Sn$_{2}$OF$_{3}$ [Amm2, orthorhombic]; ML-r2SCAN+U and HSE06; maximum e$_{31}$,f of a clamped film 1.04 C/m²
CaSrZn2Cl8 [I-4]; ML-r2SCAN; maximum e$_{31}$,f of a clamped film 0.125 C/m²
NdZnBi [F-43m]; ML-r2SCAN+rVV10 and r2SCAN; maximum e$_{31}$,f of a clamped film 0.64 C/m²
GaHfTaO$_{6}$ [P4$_{2}$nm, tetragonal]; ML-r2SCAN; maximum e$_{31}$,f of a clamped film 0.62 C/m²
Mg$_{15}$BeS$_{16}$ [P2$_{1}$, monoclinic]; ML-r2SCAN; maximum e$_{31}$,f of a clamped film 0.354 C/m²
BeZnSeS [P3m1, trigonal]; ML-r2SCAN; maximum e$_{31}$,f of a clamped film 0.135 C/m²
Ag2HgSnS4 [Pc]; ML-r2SCAN+rVV10 and r2SCAN; maximum e$_{31}$,f of a clamped film 0.65 C/m²
Mg$_{5}$Ta$_{6}$InAsN$_{16}$ [C222$_{1}$, orthorhombic]; ML-r2SCAN; maximum e$_{31}$,f of a clamped film 0.84 C/m²